Estimates, from a fitted model

For each compound: ML-estimated coefficient of linear thermal expansion [ppm/K]; ML-estimated melting point [K]; ML-estimated thermal conductivity [W/(m K)]
Lu$_{2.94}$Nd$_{0.06}$Al$_{5}$O$_{12}$ = 7.1 2300 8.9
Ag$_{2}$CdC = 17 910 19.9
Fe$_{0.8}$Lu$_{0.2}$Pt = 10 1700 19.8
Mg2SiS4 = 12 1500 2.45
Mn0.8Co0.2O = 12 1900 5.1
Sc$_{4}$Cd$_{2}$Ni = 14 1200 5.5
NiAg5CO3F5 = 21 880 0.77
La$_{2}$NiSe$_{0.4}$O$_{3.75}$ (I4/mmm) = 13 2000 2.27
Ca$_{0.05}$Ce$_{0.95}$ = 9 790 8.2
Ca$_{2}$FeF$_{6}$ = 15 1300 2.40
Rb$_{3}$MnF$_{5}$ = 25 1000 1.35
Mo$_{0.98}$Nb$_{0.02}$ = 5.3 2800 141
RuI$_{4}$ = 29 600 1.08
VClO$_{2}$ = 23 670 3.19
LaCr0.97Mg0.03O3 = 9 2700 4.85
Tb$_{2}$ScPO$_{7}$ = 6.5 2100 2.18
Zn$_{0.5}$Be$_{1.5}$SiO$_{4}$ = 5.3 1800 8.3
K$_{2}$Ag$_{3}$Hg$_{2}$F$_{9}$ = 24 760 0.83
CoCd$_{13}$ = 26 630 40.3
SrLi$_{0.9}$Rb$_{0.1}$AlF$_{6}$ = 18 1200 2.30
NiSb3 (Im-3) = 12 950 20.4
Bi$_{2}$SeO$_{6}$ = 11 1100 1.50
ZnCrN6O13 = 22 550 1.81
CrZn$_{3}$N$_{4}$ = 6.9 1700 14.9